Values estimated by a neural network (not calculations).

R-3m YOF(0001) on Ia-3 Mg3P2(110); ML-r²SCAN+rVV10 with HSE06 band edges; band offset VBM(YOF) − VBM(Mg3P2) -3.34 eV